Crystal	Space group	System	Method	Remark	Result
Ir₃K₄CI₄O₂₄	P312	-	ML-r2SCAN	-	hole effective mass m_p* 9.6 m_0
InAlAs₂(110)–ZrRh₃ interface	-	-	ML-r2SCAN	-	interfacial energy 0.30 J m-2
SbAsSe3	P21/c	(001) surface	ML-r2SCAN+rVV10	-	surface energy σ 0.20 J m-2
BeCaSi	P4/nmm	(001) surface plane	ML-r2SCAN+rVV10	-	workfunction 2.00 eV
CrIr₂Ge	I4/mmm	-	ML-HSE06	-	predicted bandgap energy 0.00 eV
Sc₃YO₆	Ia-3	(111) surface plane, from the bulk band edges	ML-r2SCAN	-	IP 6.42 eV
La₀.₅Y₀.₅Sc₀.₇₅Lu₀.₂₅O₃–KTa₀.₇₅Nb₀.₂₅O₃ heterointerface, pseudomorphic on SrHfO₃(001)	-	-	an ML model of a dielectric-dependent hybrid + SOC	this method failed a lab check	valence band offset of La₀.₅Y₀.₅Sc₀.₇₅Lu₀.₂₅O₃ with respect to KTa₀.₇₅Nb₀.₂₅O₃ -0.04 eV
glassy (P₂O₅)₀.₃₄₁(Ta₂O₅)₀.₂₈₅(WO₃)₀.₃₇₄	-	-	ML-r2SCAN with HSE06's shift	a learned potential made the glass; this method failed a lab check	predicted Tauc optical gap 4.18 eV
Ru₂Sr₂O₇	Ima2	-	ML-r2SCAN	-	modulus of rigidity 79 GPa
FeGa2Al	Cmmm	(110) surface	ML-r2SCAN	-	surface energy σ 1.40 J m-2
amorphous Si49P26Ga14Ni11 oxide	-	-	ML-r2SCAN+rVV10	a learned potential made the glass	ρ 2.70 g/cm3
SrOs2SiN	Cmcm	(112) surface	ML-RPBE	-	hydrogen adsorption energy calculated with the RPBE functional -0.79 eV